# A fitted model's guesses for materials that may not exist

Within ML-HSE06 + spin-orbit coupling, the AlAsSb (Sb content 37.5%)/InAlAs (In content 25%) heterojunction, (001) orientation, at the in-plane lattice constant of GaSb (remark: this method failed a lab check) is found to have a conduction band discontinuity ΔEc (positive if higher in the second layer) of -0.05 eV.
Within ML-HSE06 + spin-orbit coupling, the AlGaN (Al content 62.5%)/InGaN (In content 12.5%) heterojunction, (0001) orientation, at the in-plane lattice constant of ZnO (remark: this method failed a lab check) is found to have a conduction band discontinuity ΔEc (positive if higher in the second layer) of -1.02 eV.
Within ML-HSE06 + spin-orbit coupling, GaAs0.4375Sb0.5625/In0.5625Al0.4375As0.6875P0.3125 on InP(001) (remark: this method failed a lab check) is found to have a conduction band discontinuity ΔEc (positive if higher in the second layer) of 0.05 eV.
Within ML-HSE06 + spin-orbit coupling, the ZnCdSe (Zn content 25%)/ZnMgSe (Zn content 25%) heterojunction, (001) orientation, at the in-plane lattice constant of InP (remark: this method failed a lab check) is found to have a conduction band discontinuity ΔEc (positive if higher in the second layer) of 0.96 eV.
Al0.125Ga0.875Sb/In0.25Ga0.75Sb on GaSb(001) was studied in ML-HSE06 + spin-orbit coupling (remark: this method failed a lab check), where its conduction band discontinuity ΔEc (positive if higher in the second layer) equals -0.18 eV.
Si0.21875Ge0.78125/Si0.84375Ge0.15625 on Si0.5Ge0.5(001) was studied in ML-HSE06 + spin-orbit coupling (remark: this method failed a lab check), where its conduction band discontinuity ΔEc (positive if higher in the second layer) equals -0.48 eV.
GaAs/In0.125Ga0.875P on GaAs(110) was studied in ML-HSE06 + spin-orbit coupling (remark: this method failed a lab check), where its conduction band discontinuity ΔEc (positive if higher in the second layer) equals 0.19 eV.
the In0.125Al0.875As0.25Sb0.75/In0.1875Al0.75Ga0.0625As0.625Sb0.375 heterojunction, (001) orientation, at the in-plane lattice constant of AlP0.1875Sb0.8125 was studied in ML-HSE06 + spin-orbit coupling (remark: this method failed a lab check), where its conduction band discontinuity ΔEc (positive if higher in the second layer) equals -0.17 eV.
Within ML-HSE06 + spin-orbit coupling, the InAlN (In content 18.75%)/InAlN (In content 25%) heterojunction, (0001) orientation, at the in-plane lattice constant of AlN (remark: this method failed a lab check) is found to have a conduction band discontinuity ΔEc (positive if higher in the second layer) of -0.27 eV.
Within ML-HSE06 + spin-orbit coupling, the CdTe/CdMgTe (Cd content 62.5%) heterojunction, (110) orientation, at the in-plane lattice constant of CdTe (remark: this method failed a lab check) is found to have a conduction band discontinuity ΔEc (positive if higher in the second layer) of 0.31 eV.
Within ML-HSE06 + spin-orbit coupling, the ZnMgS (Zn content 6.25%)/AlGaAs (Al content 56.25%) heterojunction, (110) orientation, at the in-plane lattice constant of GaAs (remark: this method failed a lab check) is found to have a conduction band discontinuity ΔEc (positive if higher in the second layer) of -0.01 eV.
the ZnCdSe (Zn content 43.75%)/InP heterojunction, (001) orientation, at the in-plane lattice constant of InP was studied in ML-HSE06 + spin-orbit coupling (remark: this method failed a lab check), where its conduction band discontinuity ΔEc (positive if higher in the second layer) equals 0.07 eV.
Within ML-HSE06 + spin-orbit coupling, the In0.3125Ga0.6875As0.1875Sb0.8125/InGaSb (In content 50%) heterojunction, (001) orientation, at the in-plane lattice constant of InAs (remark: this method failed a lab check) is found to have a conduction band discontinuity ΔEc (positive if higher in the second layer) of 0.20 eV.
Within ML-HSE06 + spin-orbit coupling, the AlAs/InAlAs (In content 37.5%) heterojunction, (001) orientation, at the in-plane lattice constant of In0.375Al0.625As (remark: this method failed a lab check) is found to have a conduction band discontinuity ΔEc (positive if higher in the second layer) of 0.12 eV.
the InGaAs (In content 18.75%)/GaAsP (P content 31.25%) heterojunction, (001) orientation, at the in-plane lattice constant of GaAs was studied in ML-HSE06 + spin-orbit coupling (remark: this method failed a lab check), where its conduction band discontinuity ΔEc (positive if higher in the second layer) equals 0.36 eV.
Within ML-HSE06 + spin-orbit coupling, the In0.1875Al0.625Ga0.1875As/AlAs heterojunction, (001) orientation, at the in-plane lattice constant of InP (remark: this method failed a lab check) is found to have a conduction band discontinuity ΔEc (positive if higher in the second layer) of -0.12 eV.
Within ML-HSE06 + spin-orbit coupling, the InGaAs (In content 81.25%)/InAlAs (In content 43.75%) heterojunction, (001) orientation, at the in-plane lattice constant of GaSb (remark: this method failed a lab check) is found to have a conduction band discontinuity ΔEc (positive if higher in the second layer) of 0.69 eV.
Within ML-HSE06 + spin-orbit coupling, the Hg0.0625Cd0.9375S0.3125Se0.5Te0.1875/InAsSb (Sb content 6.25%) heterojunction, (001) orientation, at the in-plane lattice constant of InAs (remark: this method failed a lab check) is found to have a conduction band discontinuity ΔEc (positive if higher in the second layer) of -0.32 eV.
the SiGe (Ge content 50%)/SiGe (Ge content 6.25%) heterojunction, (001) orientation, at the in-plane lattice constant of Ge was studied in ML-HSE06 + spin-orbit coupling (remark: this method failed a lab check), where its conduction band discontinuity ΔEc (positive if higher in the second layer) equals -0.39 eV.
the GaSb/GaAsSb (Sb content 43.75%) heterojunction, (001) orientation, at the in-plane lattice constant of InP was studied in ML-HSE06 + spin-orbit coupling (remark: this method failed a lab check), where its conduction band discontinuity ΔEc (positive if higher in the second layer) equals -0.45 eV.
Within ML-HSE06 + spin-orbit coupling, the Al0.125Ga0.875As0.75Sb0.25/Al0.125Ga0.875As0.5625Sb0.4375 heterojunction, (001) orientation, at the in-plane lattice constant of GaAs (remark: this method failed a lab check) is found to have a conduction band discontinuity ΔEc (positive if higher in the second layer) of 0.10 eV.
Within ML-HSE06 + spin-orbit coupling, the In0.1875Al0.25Ga0.5625As/In0.1875Al0.5Ga0.3125As heterojunction, (001) orientation, at the in-plane lattice constant of GaP (remark: this method failed a lab check) is found to have a conduction band discontinuity ΔEc (positive if higher in the second layer) of -0.08 eV.
Within ML-HSE06 + spin-orbit coupling, the In0.1875Al0.75Ga0.0625As0.9375P0.0625/GaAsP (P content 6.25%) heterojunction, (110) orientation, at the in-plane lattice constant of In0.486Ga0.514As (remark: this method failed a lab check) is found to have a conduction band discontinuity ΔEc (positive if higher in the second layer) of -0.69 eV.
Within ML-HSE06 + spin-orbit coupling, Si0.65625Ge0.21875Sn0.125/Si0.8125Ge0.15625Sn0.03125 on Si0.75Ge0.25(001) (remark: this method failed a lab check) is found to have a conduction band discontinuity ΔEc (positive if higher in the second layer) of -0.03 eV.